Estimated by a model fitted to DFT

the tetragonal Zr3Te(110)/rhombohedral MoS2(0001) interface was studied in estimated r2SCAN+rVV10 (remark: this method failed a lab check: work of separation), where its W_sep equals 2.2 J m-2.

Within estimated r2SCAN+rVV10, W-terminated WC(0001) covered by K(110) (remark: this method has passed no lab check, and failed one on pairs that react) is found to have a W_sep of 1.04 J m-2.

the hexagonal Sm(0001)/β-MoTe2(001) interface was studied in estimated r2SCAN+rVV10, where its W_sep equals 1.96 J m-2.

the rhombohedral Bi4Se3(0001)/ferroelectric orthorhombic ZrO2(100) interface was studied in estimated r2SCAN+rVV10 (remark: this method failed a lab check: work of separation), where its W_sep equals 0.37 J m-2.

Ibam V6Si5(011) on Cmcm Nb2B3(010) was studied in estimated r2SCAN+rVV10, where its W_sep equals 4.16 J m-2.

the tetragonal Ti5Si4(001)/cubic V3Ge(100) interface was studied in estimated r2SCAN+rVV10, where its W_sep equals 4.61 J m-2.

Within estimated r2SCAN+rVV10, the tetragonal Ta3B2(100)/tetragonal Ti5Se4(110) interface is found to have a W_sep of 1.91 J m-2.

Within estimated r2SCAN+rVV10, the tetragonal TaO2(110)/CdSb-type ZnAs(001) interface (remark: this method failed a lab check: work of separation) is found to have a W_sep of 0.78 J m-2.

Within estimated r2SCAN+rVV10, P21/m ZrTe3(001) on Pm-3m TbHg(100) is found to have a W_sep of 2.2 J m-2.

the monoclinic Nb2Se(100)/trigonal NiTe2(0001) interface was studied in estimated r2SCAN+rVV10, where its W_sep equals 1.21 J m-2.

Within estimated r2SCAN+rVV10, LiNbO3(11−20) covered by CuZn(110) (remark: this method failed a lab check: a work of adhesion's change between two substrates) is found to have a W_sep of 0.74 J m-2.

the cubic Ge(110)/orthorhombic Sr2PdO3(001) interface was studied in estimated r2SCAN+rVV10, where its W_sep equals 0.59 J m-2.

P-421m BaTe3(100) on Fm-3m K2Te(110) was studied in estimated r2SCAN+rVV10, where its W_sep equals 0.45 J m-2.

Within estimated r2SCAN+rVV10, P-6m2 WC(10-11) on P-6m2 TaN(10-11) is found to have a W_sep of 6.69 J m-2.

Within estimated r2SCAN+rVV10, R3m MoS2(0001) on P-3m1 CaMg2As2(10-11) is found to have a W_sep of 0.38 J m-2.

Si-terminated Mo3Si(110) covered by CuAu(101) was studied in estimated r2SCAN+rVV10 (remark: this method has passed no lab check, and failed one on pairs that react), where its W_sep equals 2.88 J m-2.

the C40 NbGe2(0001)/orthorhombic TiSi(001) interface was studied in estimated r2SCAN+rVV10, where its W_sep equals 2.83 J m-2.

Within estimated r2SCAN+rVV10, the hexagonal Sr(10-11)/tetragonal AlInAs2(001) [zincblende (100)] interface (remark: this method failed a lab check: work of separation) is found to have a W_sep of 1.64 J m-2.

Within estimated r2SCAN+rVV10, P-3m1 Ti2O(01-11) on I41/amd Sn(101) is found to have a W_sep of 2.1 J m-2.

Within estimated r2SCAN+rVV10, Pm-3n W(111) on P-6m2 InSe(0001) (remark: this method failed a lab check: work of separation) is found to have a W_sep of 2.25 J m-2.

Within estimated r2SCAN+rVV10, SrF2(110) covered by Rh(111) (remark: this method failed a lab check: a work of adhesion's change between two substrates) is found to have a W_sep of 0.56 J m-2.

Within estimated r2SCAN+rVV10, the cubic RhSi(111)/cubic BAs(111)B interface (remark: this method failed a lab check: work of separation) is found to have a W_sep of 3.19 J m-2.

the orthorhombic ZrTe5(010)/tetragonal Ti5Si4(100) interface was studied in estimated r2SCAN+rVV10, where its W_sep equals 1.42 J m-2.

Fm-3m LaBi(100) on Im-3m V(110) was studied in estimated r2SCAN+rVV10, where its W_sep equals 2.11 J m-2.